Predictions of a model fitted to DFT for possibly hypothetical materials (not first-principles results):

non-crystalline Ge24.1Al10.7Y4.7O38.7N21.8 by ML-hybrid DFT (HSE06) (remark: a learned potential made the glass) => estimated band gap Eg including band-tail states 3.8 eV
amorphous Si52Y41Be7 oxide by ML-hybrid DFT (HSE06) (remark: a learned potential made the glass) => estimated band gap Eg including band-tail states 5.7 eV
non-crystalline Si27.2La6.8Sc3.8O46N16.2 by ML-DFT (r2SCAN) (remark: a learned potential made the glass) => estimated band gap Eg including band-tail states 3.4 eV
amorphous Sb65Ti22Ta13 oxynitride with 20% N by ML-DFT (r2SCAN) (remark: a learned potential made the glass) => estimated band gap Eg including band-tail states 2.2 eV
amorphous Ge17Sb9Si7Te54Se13 by ML-r2SCAN+D3 (remark: a learned potential made the glass) => estimated E_gap (excl. tail states) 1.1 eV
non-crystalline germanium-sulfur (31 at.% Ge and 69 at.% S) by ML-r2SCAN+D3 (remark: a learned potential made the glass) => estimated E_gap (excl. tail states) 2.4 eV
amorphous Si45Sc38Ti17 oxynitride with 35% N by ML-hybrid DFT (HSE06) (remark: a learned potential made the glass) => estimated band gap Eg including band-tail states 3.3 eV
amorphous Si79Y21 oxide by ML-DFT (r2SCAN) (remark: a learned potential made the glass) => estimated band gap Eg including band-tail states 4.8 eV
non-crystalline germanium-silicon-arsenic-tellurium-selenium (19 at.% Ge, 18 at.% Si, 31 at.% As, 24 at.% Te and 8 at.% Se) by ML-r2SCAN+D3 (remark: a learned potential made the glass) => estimated E_gap (excl. tail states) 1.2 eV
non-crystalline Te-La-Mg-Sc-O (cation ratio Te:La:Mg:Sc = 56:24:16:4) by ML-hybrid DFT (HSE06) (remark: a learned potential made the glass) => estimated band gap Eg including band-tail states 3.9 eV
non-crystalline silicon-selenium-sulfur (18 at.% Si, 47 at.% Se and 35 at.% S) by ML-hybrid DFT (HSE06) (remark: a learned potential made the glass) => estimated E_gap (excl. tail states) 2.8 eV
amorphous Al67As19Y14 oxide by ML-hybrid DFT (HSE06) (remark: a learned potential made the glass) => estimated band gap Eg including band-tail states 5.0 eV
non-crystalline arsenic-antimony-selenium-sulfur (49 at.% As, 10 at.% Sb, 10 at.% Se and 31 at.% S) by ML-hybrid DFT (HSE06) (remark: a learned potential made the glass) => estimated E_gap (excl. tail states) 2.1 eV
amorphous Y63Al25Si6Ta6 oxide by ML-DFT (r2SCAN) (remark: a learned potential made the glass) => estimated band gap Eg including band-tail states 4.2 eV
non-crystalline Al-Si-Sr-Mg-O (cation ratio Al:Si:Sr:Mg = 48:19:18:15) by ML-DFT (r2SCAN) (remark: a learned potential made the glass) => estimated band gap Eg including band-tail states 4.1 eV
non-crystalline Si24.5Sc10.5Ca2.6O52.4N10 by ML-hybrid DFT (HSE06) (remark: a learned potential made the glass) => estimated band gap Eg including band-tail states 4.6 eV
non-crystalline arsenic-antimony-tellurium-selenium (19 at.% As, 25 at.% Sb, 14 at.% Te and 42 at.% Se) by ML-r2SCAN+D3 (remark: a learned potential made the glass) => estimated E_gap (excl. tail states) 1.3 eV
amorphous Sb12As11Te67Se10 by ML-hybrid DFT (HSE06) (remark: a learned potential made the glass) => estimated E_gap (excl. tail states) 1.2 eV
non-crystalline gallium-arsenic-tellurium-selenium (10 at.% Ga, 33 at.% As, 53 at.% Te and 4 at.% Se) by ML-r2SCAN+D3 (remark: a learned potential made the glass) => estimated E_gap (excl. tail states) 1.0 eV
non-crystalline silicon-antimony-selenium-sulfur (25 at.% Si, 10 at.% Sb, 31 at.% Se and 34 at.% S) by ML-hybrid DFT (HSE06) (remark: a learned potential made the glass) => estimated E_gap (excl. tail states) 2.9 eV
non-crystalline gallium-germanium-selenium (16 at.% Ga, 13 at.% Ge and 71 at.% Se) by ML-hybrid DFT (HSE06) (remark: a learned potential made the glass) => estimated E_gap (excl. tail states) 2.1 eV
amorphous Al52Ta37Sb11 oxide by ML-hybrid DFT (HSE06) (remark: a learned potential made the glass) => estimated band gap Eg including band-tail states 4.8 eV
amorphous Al51Si30Sr19 oxide by ML-DFT (r2SCAN) (remark: a learned potential made the glass) => estimated band gap Eg including band-tail states 4.3 eV
amorphous Si83Sr11Mg6 oxynitride with 14% N by ML-hybrid DFT (HSE06) (remark: a learned potential made the glass) => estimated band gap Eg including band-tail states 4.7 eV